Estimates, from a fitted model

compound | ML-estimated bandgap [eV]
Cu1.92N0.255Cl0.045O0.78, 2.16
Cs2Zn(SnS3)2, 2.87
Cl$_{6}$FeK$_{2}$Na, 2.20
AuI$_{5}$Na$_{2}$O$_{15}$, 2.66
LiMgP$_{0.9}$V$_{0.1}$O$_{4}$, 4.39
EuBr$_{0.08}$Cl$_{1.92}$, 3.59
Ba4.9Sr0.1AlIr2O11, 0.63
Cu1.39Au0.57S, 1.49
Al$_{0.49}$In$_{0.51}$P, 2.30
I$_{6}$Rb$_{2}$Re (Fm$\bar{3}$m, #225), 1.47
AlBa$_{3}$GdS$_{6}$, 3.36
CsHgPSe$_{3}$ (P2$_{1}$/c, #14), 2.16
Gd3Si2Se0.04S7.96Br, 3.02
As$_{2}$O$_{7}$WZn, 3.52
Br$_{2}$Ca$_{6}$CdH$_{9}$N$_{5}$, 3.50
Te$_{2}$Zn, 1.11
O$_{4}$PdZn$_{2}$, 1.86
Ir3C10IO10 (P-1), 3.22
Mo$_{0.69}$W$_{0.31}$S$_{0.8}$Se$_{1.2}$, 1.74
RbPbI$_{2.7}$Br$_{0.3}$, 1.95
Zn$_{0.92}$Cd$_{0.08}$S, 3.44
Ca$_{3}$Cu$_{2}$O$_{5}$S$_{2}$Sc$_{2}$, 3.20
Ni2HgS5 (Pnma), 0.95
Au$_{0.03}$Ca$_{0.97}$Br$_{2}$, 5.89
Ag$_{3}$SI$_{0.9}$F$_{0.1}$, 1.01
CsGa$_{5}$Hg$_{4}$Te$_{12}$, 1.31
BaNa$_{2}$PbSe$_{4}$, 1.73
SnSe0.9O1.1, 1.59
AlF$_{2}$KO$_{3}$Zn$_{2}$, 5.71
K3Cd2F7, 6.63
Ca$_{0.1}$Sr$_{0.9}$CuO$_{2}$, 1.32
BaNaTe$_{3}$Y (Cmcm, #63), 2.12